Estimates, from a fitted model

# ML-estimated Debye θ [K]; ML-estimated enthalpy of formation ΔH_f [eV/atom]; ML-estimated mean atomic volume [Å³]; ML-estimated thermal conductivity [W/(m K)]
Mo7H3FeO3 = 437 -0.62 10.5 15.5
ZnRe2H8O12 = 272 -1.28 11.0 1.47
Fe2.92Ge0.0918Sn0.9282Te2 = 199 -0.15 20 4.65
Zr0.84Y0.16O1.91 = 551 -3.79 11.9 2.08
Ho3Ir20Bi6 = 206 -0.24 17.4 7.8
MgSrZnAs2 = 317 -0.91 24 2.32
cubic LaFe4Bi12 (space group Im-3) = 175 -0.05 26 1.17
ScTi2Ni2Pd2As4 = 326 -0.81 15.4 2.17
GdAl2Ni2B (space group I4/mmm) = 423 -0.59 14.4 23.7
MnPdSi = 343 -0.51 14.3 10.3
NBr3 = 121 0.20 30 1.33
ErAl9Co2 = 490 -0.41 16.3 34.8
ZnCu2SnO4 = 365 -1.31 12.8 4.70
hexagonal Zn0.5Al0.5 (space group P63/mmc) = 348 -0.06 15.9 135
Sc2Mn3Sn2B3Pt7 = 278 -0.67 14.7 11.5
Na2Cr3As3 = 246 -0.39 18.8 4.31
Ce3Sb4Pd3 = 238 -1.12 24 1.51
Zn3TeP6O20 = 438 -2.21 12.4 2.16
MgCo3 = 370 -0.04 12.7 38.9
Gd0.8Ce0.2 = 160 -0.08 33 6.3
AgHfF5 = 220 -3.18 13.5 0.93
Ce2Mg3Ni5Ge6 = 332 -0.58 16.8 15.8
ErMn10V2 = 400 -0.14 13.7 4.73
CeRe2 = 186 -0.17 19.2 11.3
potassium digermanate = 341 -2.06 16.3 2.69
YGePd2 = 227 -0.93 17.8 8.4
Li4Nb2O7 = 532 -2.70 10.2 1.71
Pb0.81Bi1.19Pd = 146 -0.23 24 14.1
tetragonal NdBiSeSO (space group P4/nmm) = 217 -1.81 23 1.30
Cu2GeRh = 307 -0.27 12.8 23.7
Sn14Rh3 = 241 -0.28 23 15.9
MgSe0.08S0.92 = 515 -1.72 17.9 4.31